Machine-learning estimates for possibly hypothetical materials.

With ML-r2SCAN meta-GGA, we obtain for GaTaO4 (Cmcm) an ionic part of the relative permittivity of 12.6.
Calculations on TiVO4(NO3) (Pnma) with ML-r2SCAN and r2SCAN+rVV10 yield an ionic part of the relative permittivity of 10.7.